About these data: all values are estimated by a machine-learned model of the named method and are neither calculated nor measured. Some random noise has been added.

For a system consisting of the Pb(001)/Ta-ended TaB2(0001) (aluminium diboride structure) boundary decorated with 9.1 O atoms per square nanometre (remark: not checked against measurements), the estimated r2SCAN relaxed adhesion energy (work per area to split the interface, minimized over which surface keeps the impurity) is about 0.5 J/m2.
Checked the estimated r2SCAN+rVV10 work of separation for Co(0001) on YOF(0001) (rhombohedral oxyfluoride structure) with 0.43 ML of Cr where the two meet (remark: this method failed a lab check: a work of adhesion's change between two substrates) and got 1.15 J/m².
With estimated r2SCAN+rVV10, the relaxed separation work for the In(101)/rhombohedral MoB2-type MoB2(10-14) stack with 7.5e14 atoms/cm² of F between the layers (remark: this method has passed no lab check, and failed one on pairs that react) is 1.61 J/m2.
In estimated r2SCAN+rVV10, the relaxed separation work (lower of the values for leaving the impurity on the film or on the substrate) associated with Ir(001) on rhombohedral perovskite-type LaAlO3(11-20) with 1.3e15 atoms/cm² of S between them (remark: this method failed a lab check: a work of adhesion's change between two substrates) is about 0.59 J/m2.
[estimated r2SCAN] The relaxed work of adhesion for the Cr(110)/Si2N2O(110) (sinoite structure) interface after the addition of Zr at an areal density of 4.0 nm^-2 (remark: not checked against measurements) is about 2.79 J/m².
The estimated r2SCAN+rVV10 data give the relaxed work of separation for Ir(111) bonded to HfO2(110) (polar orthorhombic hafnia structure) with Cl at an areal density of 12.3 nm^-2 in between (remark: this method failed a lab check: a work of adhesion's change between two substrates) as 1.3 J/m2.
Estimated r2SCAN+rVV10 work of adhesion (energy per area to part the interface into relaxed surfaces, leaving the impurity where the energy is lower) for the Al(111)/B-ended aluminium diboride-type AlB2(0001) interface with Cl at 0.62 monolayer coverage (remark: this method has passed no lab check, and failed one on pairs that react): 0.8 J/m2.
The estimated r2SCAN+rVV10 value of the work of separation (relaxed, with the impurity staying on whichever surface gives the lower energy) for the Pb(111)-on-X1 oxyorthosilicate-type La2SiO5(100) interface carrying C at 2.9 atoms per nm² (remark: this method failed a lab check: a work of adhesion's change between two substrates) is 0.7 J/m2.
Estimated r2SCAN puts the work of separation after relaxation for the Cu(001)-on-TiSi-ended Ti5Si3(10-11) (Mn5Si3 structure) interface carrying C at a dose of 2.5e14 cm^-2 (remark: not checked against measurements) at about 2.48 J/m².
If you need the work of separation after relaxation for a layer of Sn(100) on a substrate of ζ-Fe2N-type W2C(111) with F at a coverage of 0.60 ML sandwiched between them (remark: this method has passed no lab check, and failed one on pairs that react), estimated r2SCAN+rVV10 gives 0.6 J/m².
This section concerns the Bi(0001)/Mo-ended rhombohedral MoB2-type MoB2(0001) boundary decorated with 1.3e15 atoms/cm² of S (remark: this method has passed no lab check, and failed one on pairs that react), whose interfacial work of separation in estimated r2SCAN+rVV10 is 0.5 J/m².
Entry for Ta(110)/In2O3(110) (bixbyite structure) with 1.4e15 H atoms per square centimetre between film and substrate (remark: this method failed a lab check: a work of adhesion's change between two substrates): estimated r2SCAN+rVV10 impurity-modified work of separation = 1.8 J/m².
What does estimated r2SCAN give for the interfacial work of separation of a film of Y(0001) on Mo-ended CuAl2-type Mo2B(001) with S at an areal density of 12.0 nm^-2 at the interface (remark: not checked against measurements)? 1.3 J/m².
Estimated r2SCAN+rVV10 predicts the work of adhesion (energy per area to part the interface into relaxed surfaces, leaving the impurity where the energy is lower) for the Re(0001)/rock salt-type MgO(110) boundary decorated with C at a coverage of 2/3 ML (remark: this method failed a lab check: a work of adhesion's change between two substrates) to be about 2.28 J/m².
The estimated r2SCAN number for the separation energy per unit area (after relaxation, impurity kept on the side that minimizes the energy) of Nb(110)/wurtzite-type GaN(10-10) with O at 0.89 monolayer coverage between film and substrate (remark: not checked against measurements) is 1.1 J/m².
